Estimates, from a fitted model

# ML-estimated static dielectric constant; ML-estimated Young's modulus [GPa]; ML-estimated Debye temperature Θ_D [K]; ML-estimated bulk modulus [GPa]
Ge3Nd4O12 is 14.6, 144, 410, 129
B3LaNb6O30Sr9 is 23.7, 131, 424, 118
OP2Si2 is 9.3, 79, 448, 45.9
B3HoO10Sr4 is 10.5, 101, 408, 80
Lu3O10Sr4Y is 18.0, 156, 382, 113
O3RuTm is 15.4, 194, 408, 189
Cl6Mo is 6.2, 17.5, 170, 11.3
AgGa(SiS3)2 is 8.6, 50, 276, 36.3
LiBiMoWS8 is 20.4, 38.8, 211, 34.1
Al2FeS4 is 10.4, 78, 366, 59
La4Nb6O24Sr3 is 35.5, 132, 396, 105
CGe is 10.1, 368, 741, 198
CrNiS4 is 14.6, 136, 416, 81
Ba2Sm0.75Gd0.25NbCe0.018O6.036 is 42.7, 166, 392, 137
K0.8NaAg0.2P2H2O7 is 5.7, 40.9, 363, 32.1
GdS3Y (Pna2_1) is 20.0, 89, 296, 78